A machine-learned model estimated all of the following values to approximate the stated functional; they are not calculations or measurements. Some random noise has been added.

As for one Sb atom in place of a host Ge atom in the first coordination shell of Li occupying one Ge site in SiGe, ordered as zinc blende (the real alloy is random) (remark: all defects neutral), the pairwise binding energy with ML-estimated HSE06 comes out at about 1.1 eV.
With the ML-estimated r2SCAN functional, the relaxed separation work (lower of the values for leaving the impurity on the film or on the substrate) for the Pt(001)/GaPO4(01-12) (berlinite structure) stack with 11.2 O atoms per square nanometre between the layers (remark: not checked against measurements) works out to 0.1 J/m².
Estimated interstitial detachment energy (cost of moving the added interstitial far from the cluster, all species neutral) for the defect in germanium made by adding the Fe_i defect to a cluster of four P substituted next to a vacancy (ML-estimated HSE06): 4.2 eV.
The relaxed work of adhesion for the Mg(0001)/YF3(010) (β-YF3 structure) junction incorporating 9.9 N atoms per square nanometre (remark: this method failed a lab check: a work of adhesion's change between two substrates), according to ML-estimated r2SCAN+rVV10, is 0.91 J/m².
What does ML-estimated r2SCAN give for the relaxed adhesion energy (work per area to split the interface, minimized over which surface keeps the impurity) of the Au(111)/baddeleyite-type HfO2(-111) interface with H at an areal density of 3.4 nm^-2 (remark: not checked against measurements)? 0.3 J/m².
Evaluating the segregation energy (energy change on moving the dopant from inside the semiconductor to its most stable interface site) for the Ag interstitial placed at the Zr5Ge3-on-Si(111) interface (remark: an idealized interface) with ML-estimated r2SCAN gives about -2.40 eV.
Q: What is the ML-estimated r2SCAN+rVV10 relaxed work of adhesion for Ba(110) bonded to Sc2O3(110) (bixbyite structure) with Mn impurities at 4.4e14 cm⁻² in between (remark: this method failed a lab check: a work of adhesion's change between two substrates)? A: 0.6 J/m².
Evaluating the neutral-pair binding energy for the nearest-neighbour configuration of O substituting for Si and Pd substituting for Si in Si (Fd-3m) with ML-estimated HSE06 gives 2.3 eV.
With ML-estimated r2SCAN, the work of separation (relaxed, with the impurity staying on whichever surface gives the lower energy) for Fe(110) on Pt-ended PtCoO2(0001) (delafossite structure) with 14.6 atoms of C per square nanometre where the two meet (remark: not checked against measurements) is 3.8 J/m².
The ML-estimated r2SCAN+rVV10 work of separation (relaxed separated slabs minus the joined interface, per unit area, with the impurity on its preferred side) for the Ir(111)/K2NiF4-type Sr2TiO4(001) stack with 0.62 ML of Al between the layers (remark: this method failed a lab check: a work of adhesion's change between two substrates) is about 1.7 J/m2.
In the case of an interstitial O atom at the buried interface of ZrSi2-covered SiGe(110) (remark: an idealized interface), the dopant segregation energy (best interface site relative to the semiconductor interior, negative if the interface is preferred) from ML-estimated r2SCAN is about -1.6 eV.
According to ML-estimated r2SCAN, the best-site segregation energy for the Ti_i defect at the interface between Sn and Ge(111) (remark: an idealized interface) equals -2.48 eV.
For Cr(110) on rock salt-type NbN(110) with 1.0e15 Mg atoms per square centimetre between them (remark: this method has passed no lab check, and failed one on pairs that react), ML-estimated r2SCAN+rVV10 gives the separation energy per unit area (after relaxation, impurity kept on the side that minimizes the energy) as 2.3 J/m².
For β-YF3-type YF3(010) covered first with 3.6e14 F atoms per square centimetre and then with Nb(110) (remark: not checked against measurements), the ML-estimated r2SCAN relaxed interfacial work of separation is 0.76 J/m².
Method: ML-estimated r2SCAN; property: minimum segregation energy (interface minus semiconductor interior, at the most favourable site); structure: one Sn atom in place of a host Si atom located at the Si(111)/ScPd3 boundary (remark: an idealized interface); value: -0.6 eV.
As for a single O interstitial next to an interstitial Mn atom in SiGe, ordered as zinc blende (the real alloy is random), the pair binding energy (neutral charge states, negative if unbound) with ML-estimated HSE06 comes out at 1.0 eV.
The short answer is that the ML-estimated r2SCAN segregation energy (best interface site versus semiconductor bulk, negative values favour pile-up) for one Bi atom in place of a host Si atom at the Nb3Sn (relaxed from COD 1523423)/Si(110) interface (remark: an idealized interface) is about -0.9 eV.
